Rough figures, taken from calculations and perturbed at random.

Our approximate r²SCAN estimate of the solute energy within AlAs referenced to that within GaAs for C in place of As at the interface of AlAs on GaAs(001) (1.56×10¹⁴ per cm²) is about -0.3 eV.
Going by approximate HSE, the partitioning energy (bulk Ge minus bulk Si) for F in an interfacial interstitial site of the Ge-on-Si(001) heterostructure (1.69 x 10^14 cm^-2) should be about 0.03 eV.
We consider interfacial Fe occupying Al or Ga lattice sites in the Al0.25Ga0.75N/GaN(0001) heterostructure (2.85 x 10^14 cm^-2), for which the approximate r²SCAN solute energy within Al0.25Ga0.75N referenced to that within GaN is -0.05 eV.
The short answer is that the approximate r²SCAN solute energy within In0.5Ga0.5As referenced to that within InP for interfacial Bi occupying As or P lattice sites in the In0.5Ga0.5As/InP(001) heterostructure (1.43 x 10^14 cm^-2) is about 0.0 eV.
For substitutional P on the N site at the AlN/GaN(0001) interface (2.85 x 10^14 cm^-2), the solute energy within AlN referenced to that within GaN expected from approximate HSE is about 1.43 eV.
In approximate r²SCAN, the solute energy within Al0.5Ga0.5As referenced to that within GaAs associated with Cd in place of Al or Ga at the interface of Al0.5Ga0.5As on GaAs(001) (1.56×10¹⁴ per cm²) is 0.01 eV.
Estimated solute energy within Al0.25Ga0.75As referenced to that within GaAs for interfacial Si occupying Al or Ga lattice sites in the Al0.25Ga0.75As/GaAs(001) heterostructure (1.56 x 10^14 cm^-2) (approximate HSE): -0.1 eV.
The entry for substitutional C on the N site at the AlN/GaN(0001) interface (2.85 x 10^14 cm^-2) records the approximate HSE solute energy within AlN referenced to that within GaN as 0.78 eV.
System: a substitutional Pb impurity (Ge or Si site) at the Si0.75Ge0.25-on-Si(110) interface (1.19 x 10^14 cm^-2) (remark: the alloy is an ordered stand-in); functional: approximate r²SCAN; partitioning energy (bulk Si0.75Ge0.25 minus bulk Si): about 0.06 eV.
Turning to substitutional C on the As site at the Al0.5Ga0.5As/GaAs(001) interface (1.56 x 10^14 cm^-2), the approximate HSE solute energy within Al0.5Ga0.5As referenced to that within GaAs amounts to about -0.15 eV.
Note that the approximate HSE partitioning energy (bulk Si0.75Ge0.25 minus bulk Si) for a substitutional Al impurity (Ge or Si site) at the Si0.75Ge0.25-on-Si(001) interface (1.69 x 10^14 cm^-2) (remark: the alloy is an ordered stand-in) is about -0.2 eV.
Next is a substitutional Be impurity (Ge or Si site) at the Si0.75Ge0.25-on-Si(110) interface (1.19 x 10^14 cm^-2) (remark: the alloy is an ordered stand-in), where approximate HSE puts the partitioning energy (bulk Si0.75Ge0.25 minus bulk Si) at about -0.27 eV.
We consider a substitutional P impurity (Ge or Si site) at the Si0.5Ge0.5-on-Si(110) interface (1.19 x 10^14 cm^-2) (remark: the alloy is an ordered stand-in), for which the approximate HSE partitioning energy (bulk Si0.5Ge0.5 minus bulk Si) is 0.00 eV.
Within the approximate HSE approximation, the solute energy within In0.5Al0.5P referenced to that within In0.5Ga0.5P for B substituting for Al, Ga or In at the In0.5Al0.5P/In0.5Ga0.5P(001) interface (1.55 x 10^14 cm^-2) takes the value about 0.0 eV.
In the case of F in an interfacial interstitial site of the Ge-on-Si(001) heterostructure (1.69 x 10^14 cm^-2), the partitioning energy (bulk Ge minus bulk Si) from approximate HSE is -0.01 eV.
